Machine-learning estimates, not calculations

The Se-Ba pair (Se_O–Ba_Hf) in monoclinic hafnium oxide (#14) was studied in ML-estimated HSE (remark: shallow levels aren't counted), where its transition level ε(0/+2) measured from the VBM equals 2.06 eV.

Within ML-estimated HSE, the Be-N pair (Beᵢ–N_C) in 4H-silicon carbide (remark: shallow levels aren't counted) is found to have a transition level ε(+1/+3) measured from the VBM of 1.23 eV.

Interstitial H next to interstitial Na in HfSiO4 (I41/amd) was studied in ML-HSE (remark: shallow levels aren't counted), where its transition level ε(0/+2) measured from the VBM equals 4.2 eV.

The Na-Mn pair (Naᵢ–Mnᵢ) in diamond cubic silicon was studied in ML-estimated HSE (remark: shallow levels aren't counted), where its transition level ε(0/+1) measured from the VBM equals 1.06 eV.

Within ML-HSE, the Ti-Cd pair (Ti_Ga–Cd_Ga) in wurtzite gallium nitride (#186) (remark: shallow levels aren't counted) is found to have a transition level ε(0/+1) measured from the VBM of 0.06 eV.

Within estimated HSE, the N-Be pair (Nᵢ–Be_Al) in sapphire (alumina) (remark: shallow levels aren't counted) is found to have a transition level ε(0/+1) measured from the VBM of 2.26 eV.

The As-Al pair (As_B–Al_B) in h-boron nitride was studied in ML-estimated HSE (remark: shallow levels aren't counted), where its transition level ε(0/+1) measured from the VBM equals 2.56 eV.

Within ML-predicted HSE, Sc on Si's site next to interstitial H in alpha-quartz SiO2 (P3221) (remark: shallow levels aren't counted) is found to have a transition level ε(0/+1) measured from the VBM of 0.52 eV.

Within ML-estimated HSE, the C-Be pair (Cᵢ–Be_Ga) in zincblende gallium arsenide (remark: shallow levels aren't counted) is found to have a transition level ε(0/+1) measured from the VBM of 0.46 eV.

Within ML-predicted HSE, the N-C pair (Nᵢ–Cᵢ) in cubic diamond (carbon) (remark: shallow levels aren't counted) is found to have a transition level ε(−1/0) measured from the VBM of 3.65 eV.

Within ML-estimated HSE, Ta on Ga's site next to interstitial Fe in β-Ga2O3 (C2/m) (remark: shallow levels aren't counted) is found to have a transition level ε(+3/+4) measured from the VBM of 1.56 eV.

The Na-C pair (Na_Si–C_N) in disilicon dinitride oxide (#36) was studied in ML-HSE (remark: shallow levels aren't counted), where its transition level ε(−1/0) measured from the VBM equals 1.87 eV.